Machine-learning estimates, not calculations

[ML-HSE06] silicon, nearest-neighbour configuration of interstitial Cr and Sb on the Si sublattice (remark: shallow levels aren't counted): +2/+1 charge-state transition energy above the VBM = 0.7 eV